Surrogate-model predictions for materials that may not exist (not calculations):

| crystal | symmetry | method | lattice vibrational free energy at 200 K [meV atom⁻¹] |
|---|---|---|---|
| PrAlWO$_{6}$ | No. 163 | ML-r2SCAN+U | 61.8 |
| MnIn$_{2}$Zr$_{2}$S$_{6}$ | No. 12 | ML-r²SCAN | 2.1 |
| La$_{4}$CoCr$_{3}$O$_{12}$ | No. 2 | ML-r2SCAN+U | 52.1 |
| Li$_{4}$(OH)$_{3}$I | No. 164 | ML-r²SCAN | 116.2 |
| Sr$_{3}$Mg$_{2}$B$_{2}$Se$_{4}$S$_{4}$ | No. 8 | ML-r²SCAN | 19.5 |
| K$_{2}$SeGeTeS$_{3}$ | No. 8 | ML-r²SCAN | -1.4 |
| Ni$_{4}$H$_{4}$O$_{4}$N$_{2}$ | No. 14 | ML-r2SCAN+rVV10 | 135.5 |
| Ho$_{8}$CoNi$_{7}$P$_{8}$ | No. 82 | ML-r²SCAN | 15.8 |
| Sr3Ni3GeP2 | Cmc21 | ML-r²SCAN | 7.8 |
| ZnSb$_{2}$F$_{8}$ | No. 2 | ML-r2SCAN+U+rVV10 | 26.2 |
| Fe3Pb4 | C2/m | ML-r²SCAN | -20.0 |
| Th4GeC3 | P63/mmc | ML-r²SCAN | 11.3 |
| Bi$_{2}$Ti$_{3}$O$_{9}$ | No. 15 | ML-r²SCAN | 50.4 |
| BaGe(BO$_{3}$)$_{2}$ | No. 148 | ML-r²SCAN | 89.1 |
| RuNb$_{2}$O$_{6}$ | No. 9 | ML-r²SCAN | 59.7 |
| K$_{2}$Zn$_{13}$S$_{14}$ | No. 115 | ML-r²SCAN | 14.8 |
| PdHf$_{3}$S$_{6}$ | No. 148 | ML-r²SCAN | 15.9 |
| Ca$_{3}$La$_{4}$ZrZn$_{3}$In$_{4}$Sn | No. 1 | ML-r²SCAN | -15.5 |
| MgMnGe$_{3}$O$_{8}$ | No. 1 | ML-r2SCAN+U | 65.6 |
| CuPtPSe$_{2}$ | No. 36 | ML-r²SCAN | 14.8 |
| CaGeN$_{2}$ | No. 64 | ML-r²SCAN | 60.0 |
| CsLiZr$_{2}$NbGaN$_{6}$ | No. 146 | ML-r²SCAN | 53.3 |
| Zr$_{5}$Ga$_{4}$ | No. 193 | ML-r²SCAN | 2.9 |
| RhF$_{3}$ | No. 227 | ML-r²SCAN | 48.7 |